Values estimated by a neural network for materials that may not exist

Q: What does ML-r2SCAN meta-GGA give for Al3GaSe6 (P-1)?
A: The splitting of the top two valence bands is 0.105 eV.

Q: What does ML-r2SCAN meta-GGA give for CsBS2O8 (P4/ncc)?
A: The splitting of the top two valence bands is 0.000 eV.

Task: estimate the ML-r2SCAN meta-GGA result for NiBF5 (C2/c).
Answer: splitting of the top two valence bands 0.036 eV

Q: What does ML-r2SCAN+rVV10 give for Sn3In2Ca2RbK2Cl15 (I4/mmm)?
A: The splitting of the top two valence bands is 0.044 eV.

Task: estimate the ML-r2SCAN meta-GGA result for HfP4O12 (P-1).
Answer: splitting of the top two valence bands 0.004 eV

Q: What does ML-r2SCAN meta-GGA give for CuRb3H4 (Pmmn)?
A: The splitting of the top two valence bands is 0.003 eV.

Q: What does ML-r2SCAN+rVV10 give for H12SeSN10O6 (P21)?
A: The splitting of the top two valence bands is 0.001 eV.

Task: estimate the ML-r2SCAN+rVV10 result for AgAlBr4 (P-42c).
Answer: splitting of the top two valence bands 0.003 eV

Task: estimate the ML-r2SCAN meta-GGA result for Zn2MgS3 (Fdd2).
Answer: splitting of the top two valence bands 0.001 eV

Task: estimate the ML-r2SCAN+rVV10 result for K2GeCuCl5 (Cmc21).
Answer: splitting of the top two valence bands 0.006 eV

Q: What does ML-r2SCAN meta-GGA give for AgCaAs (Pnma)?
A: The splitting of the top two valence bands is 0.102 eV.

Q: What does ML-r2SCAN meta-GGA give for PdCdSr3O6 (R-3c)?
A: The splitting of the top two valence bands is 0.008 eV.

Q: What does ML-r2SCAN+rVV10 give for N16H26FeSe2Si2 (P-1)?
A: The splitting of the top two valence bands is 0.048 eV.

Task: estimate the ML-r2SCAN meta-GGA result for Tb2GeO5 (Pnma).
Answer: splitting of the top two valence bands 0.000 eV

Q: What does ML-r2SCAN+rVV10 give for Al2BaSe4 (P4/nbm)?
A: The splitting of the top two valence bands is 0.000 eV.

Q: What does ML-r2SCAN meta-GGA give for MgSiTeO6 (P-31c)?
A: The splitting of the top two valence bands is 0.001 eV.

Q: What does ML-r2SCAN meta-GGA give for Li14P2O3N6 (P-3)?
A: The splitting of the top two valence bands is 0.007 eV.

Q: What does ML-r2SCAN+rVV10 give for P14H10As5 (P-1)?
A: The splitting of the top two valence bands is 0.094 eV.

Q: What does ML-r2SCAN meta-GGA give for VBaTlO4 (Pnma)?
A: The splitting of the top two valence bands is 0.007 eV.

Task: estimate the ML-r2SCAN meta-GGA result for Ni4Se3S (P-43m).
Answer: splitting of the top two valence bands 0.010 eV

Task: estimate the ML-r2SCAN meta-GGA result for MgLaIO6 (P312).
Answer: splitting of the top two valence bands 0.011 eV

Task: estimate the ML-r2SCAN meta-GGA result for SrRh2(P2S7)2 (P-1).
Answer: splitting of the top two valence bands 0.041 eV

Task: estimate the ML-r2SCAN meta-GGA result for AgSrSbF6 (P1).
Answer: splitting of the top two valence bands 0.863 eV

Task: estimate the ML-r2SCAN meta-GGA result for Rb2Ba2UO6 (C2/m).
Answer: splitting of the top two valence bands 0.065 eV

Task: estimate the ML-r2SCAN+rVV10 result for ThTlTe2Br (P21/m).
Answer: splitting of the top two valence bands 0.160 eV

Task: estimate the ML-r2SCAN+rVV10 result for C9H19BrN2O2S2Si (Pc).
Answer: splitting of the top two valence bands 0.001 eV

Q: What does ML-r2SCAN+rVV10 give for BaAgNaCl4 (P21/m)?
A: The splitting of the top two valence bands is 0.018 eV.

Task: estimate the ML-r2SCAN meta-GGA result for Zr2O(VO4)2 (C2/m).
Answer: splitting of the top two valence bands 0.026 eV

Task: estimate the ML-r2SCAN meta-GGA result for Sr2SiS4 (Pnma).
Answer: splitting of the top two valence bands 0.003 eV

Task: estimate the ML-r2SCAN meta-GGA result for distrontium diphosphate (P21/c).
Answer: splitting of the top two valence bands 0.000 eV

Q: What does ML-r2SCAN+rVV10 give for C12H10N2O7S2Mg2 (P-1)?
A: The splitting of the top two valence bands is 0.048 eV.

Q: What does ML-r2SCAN meta-GGA give for PtGa2ZnGd2O9 (Cmcm)?
A: The splitting of the top two valence bands is 0.040 eV.